Surrogate-model predictions for real and hypothetical materials (not calculations):

ZrNbRh2 [#216] by ML-r2SCAN -> interband ε2 (1 eV) 44
Ni4AlSi3 [Pm] by ML-r2SCAN -> interband ε2 (2 eV) 19
Na3MnRh2S6 [#12], at T = 300 K by ML-r2SCAN -> frequency below which heat is carried (90%) 154 cm-1
BeCdZr2As4 [#82], at T = 300 K by ML-r2SCAN -> frequency below which heat is carried (50%) 41 cm-1
PtCoZnGa [#216] by ML-r2SCAN -> elastic constant (C44) 100 GPa
La2Ni3GaGe4 [P-4m2] by ML-r2SCAN -> largest spin moment within a sphere 0.4 μB
Ba2Pd3Ga5 [Ibam] by ML-r2SCAN -> sunlight absorbed by an opaque piece 37 %
CaZnGa(AsO4)2(O2) [P-1] by ML-r2SCAN+U -> vibrational free energy (600 K) -49 meV/atom
Li8Ac2IrO10 [#2] by ML-r2SCAN -> zero point energy 66 meV/atom
BiGaO3 [P21/c] by ML-r2SCAN shifted to the HSE06 gap -> efficiency of an ideal solar cell 0.5 μm thick by direct absorption 0 %
Ba2GaRuO6 [#160] by ML-r2SCAN -> mean field temperature 90 K
Sc3IrSi3 [#63] by ML-r2SCAN -> states at Fermi level with spin-orbit coupling 0.50 per eV per atom